1. amorphous Ga0.7Al0.3O1.5 on SiGe: ML-r2SCAN with hybrid band edges (remark: a learned potential made the glass; this method failed a lab check) electron barrier 0.2 eV